A fitted model's guesses

At the ML-r²SCAN level, La$_3$Mg in contact with a-ZrO$_2$, interfacial oxygen 7 nm⁻² (remark: a learned potential made the glass; this method failed a lab check) shows an EWF of 3.5 eV. According to ML-r²SCAN, crystalline IrNb on amorphous SiO2 (remark: a learned potential made the glass; this method failed a lab check) has an EWF of 4.3 eV. According to ML-r²SCAN, crystalline RuAlC$_2$ in contact with a-HfSiO$_4$ (remark: a learned potential made the glass; this method failed a lab check) has an EWF of 4.1 eV. According to ML-r²SCAN, BiGa in contact with a-Al$_2$O$_3$ (remark: a learned potential made the glass; this method failed a lab check) has an EWF of 4.2 eV.